{"compound": "GaN channel with a TaTbO₄ dielectric", "method": "ML-r2SCAN with hybrid band edges", "remark": "a learned potential made the glass; this method failed a lab check; 4f levels left out", "ΔEc (TaTbO₄ relative to GaN) [eV]": 1.61}
{"compound": "Ce₃IrCsS₇", "space_group": "P6₃", "method": "ML-PBEsol+U", "remark": "without LO-TO splitting", "top zone-centre optical mode [cm⁻¹]": 360}
{"compound": "Sb2PdSi", "space_group": "P42/mmc", "system": "(113) surface", "method": "ML-r²SCAN", "workfunction [eV]": 4.59}
{"compound": "monolayer Sb2Te3 on Pt3Sn(111)", "method": "ML-r2SCAN+rVV10 with HSE06 band edges", "remark": "this method failed a lab check", "Schottky barrier height for electrons [eV]": -0.02}
{"compound": "PTeSe2", "space_group": "C2/c", "method": "ML-r2SCAN+D4", "formation energy from the elements [eV/atom]": 0.00}
{"compound": "Ca₃Ga₃Ti₂SbO₁₄", "space_group": "P321", "method": "ML-r²SCAN", "formation energy from the elements [eV/atom]": -2.74}
{"compound": "ZrBaZn", "space_group": "P6₃/mmc", "method": "ML-r²SCAN", "predicted E_gap [eV]": 0.00}
{"compound": "melt-quenched amorphous Ta₀.₅₉Ba₀.₂₃Ge₀.₁₈Ox", "method": "ML-r2SCAN+rVV10", "remark": "a learned potential made the glass", "density (d) [g cm⁻³]": 6.66}
{"compound": "monolayer PbI2 on Cd(10-10)", "method": "ML-r2SCAN+rVV10", "work of separation without relaxation [J/m^2]": 0.25}
{"compound": "(017) NaTlCaO₃ surface", "space_group": "P2₁/m", "method": "ML-r²SCAN", "ionization potential (IP) [eV]": 4.72}
{"compound": "melt-quenched amorphous P₀.₄₄Ba₀.₃₅Si₀.₂₁Ox", "method": "ML-r2SCAN with HSE06's shift", "remark": "a learned potential made the glass; this method failed a lab check", "predicted Tauc gap [eV]": 6.74}
{"compound": "kagome CoSn(0001)/tetragonal ZrO₂(001) stack", "method": "ML-r2SCAN+rVV10 with HSE06 band edges", "remark": "this method failed a lab check", "Schottky barrier height for electrons [eV]": 1.37}